# A fitted model's guesses for known or invented materials (not simulated directly)

Within ML-r²SCAN, TeC2O6 in P21/c, No. 14 is found to have an energy distance from the lowest conduction band to the next of 0.04 eV. BaB2H6 in R3m was studied in ML-r2SCAN+rVV10, where its energy distance from the lowest conduction band to the next equals 0.96 eV. SrMgCr2O8 in P-3m1 was studied in ML-r²SCAN, where its energy distance from the lowest conduction band to the next equals 0.01 eV. Within ML-r2SCAN+rVV10, C5H10ClN3 in P21/c, No. 14 is found to have an energy distance from the lowest conduction band to the next of 0.00 eV. Ho3YSc4O12 in Pm, No. 6 was studied in ML-r²SCAN, where its energy distance from the lowest conduction band to the next equals 0.05 eV. Sr2Ag3TeC3SO6 in P21/c, No. 14 was studied in ML-r²SCAN, where its energy distance from the lowest conduction band to the next equals 0.00 eV. Within ML-r2SCAN+rVV10, C6H14O in C2/m, No. 12 is found to have an energy distance from the lowest conduction band to the next of 0.57 eV. Within ML-r²SCAN, K2Li16Hf3Cd6S3N12 in P-1 is found to have an energy distance from the lowest conduction band to the next of 0.72 eV. RbK2Tl2Cl5 in Immm, No. 71 was studied in ML-r2SCAN+rVV10, where its energy distance from the lowest conduction band to the next equals 0.33 eV. Within ML-r²SCAN, Cs6SrF8 in Fm-3m, No. 225 is found to have an energy distance from the lowest conduction band to the next of 0.81 eV. KSc3W2O8(OH)6 in R-3m was studied in ML-r²SCAN, where its energy distance from the lowest conduction band to the next equals 0.04 eV. Within ML-r²SCAN, Mg3Hf2ZrN6 in C2/m, No. 12 is found to have an energy distance from the lowest conduction band to the next of 1.35 eV.